# Output of a DFT surrogate

Calculations on Ir2Pd9Cu (space group No. 123) with ML-r²SCAN yield a bare plasma frequency ωpl of 4.35 eV.

With ML-r²SCAN, we obtain for CaIr6Cu5 (space group Cmmm) a bare plasma frequency ωpl of 3.75 eV.